Output of a DFT surrogate for real and hypothetical materials (not calculations):

At the ML-r²SCAN with HSE06 band edges level, interstitial H in Cd2GeP4 (Pnma) (in the growth that favours it most) (remark: further charges may be stable) shows a formation energy with Fermi level in mid gap of 1.33 eV.
According to ML-r2SCAN, Ag₂Sr₃ (P4/mbm, No. 127) has a bulk modulus of 24.9 GPa.
According to ML-r2SCAN, a Ta₃Mo gate on amorphous SiO₂ (remark: a learned potential made the glass) has a unrelaxed work of separation of 2.41 J/m².
At the ML-r2SCAN level, a crystalline TlTaC₂ gate on amorphous HfO₂ (remark: a learned potential made the glass; this method failed a lab check) shows an effective work function of 4.34 eV.
According to ML-r2SCAN, CuPd₉Ti₂ (P4/mmm, No. 123) has an energy of formation of -0.47 eV per atom.
According to ML-HSE06, Ga₄GeO₇ (Pmn2₁, No. 31) has an estimated band gap of 4.18 eV.
According to ML-r2SCAN, TlCu3F7 (P-1) (remark: without LO-TO splitting) has a top optical phonon of 522 cm⁻¹.
At the ML-r²SCAN+rVV10 level, the NiAl(110)/SnO(001) interface (remark: this method failed a lab check) shows a work of separation of 1.02 J/m².